# Learned estimates of DFT results for known or invented materials (not simulated directly)

With ML-DFT-r2SCAN, we obtain for SrMg6Cu6 (Immm) a shear modulus of 29.7 GPa.